crystal; symmetry; method; result
SrTiF6; R-3m; ML-DFT-r2SCAN; optical dielectric constant calculated with r2SCAN 2.5
ammonia borane; Pmn2_1, #31; ML-DFT-r2SCAN; high-frequency relative permittivity 2.3
La4In3LuO12; Fdd2, #43; ML-DFT-r2SCAN; high-frequency relative permittivity 4.4
Hf2TeO6; P4_2/mnm, #136; ML-r2SCAN+U and HSE06; high-frequency relative permittivity 4.8
CaNiPt3O8; P-6, #174; ML-r2SCAN+U and HSE06; high-frequency relative permittivity 5.1
BaBi(SeO3)2Cl; Cmc2_1, #36; ML-r2SCANh; high-frequency relative permittivity 3.7
Ba3Co2O6; C2/c; ML-DFT-HSE06; high-frequency relative permittivity 4.4
Mg2In2S5; P-3m1; ML-DFT-r2SCAN; optical dielectric constant calculated with r2SCAN 5.2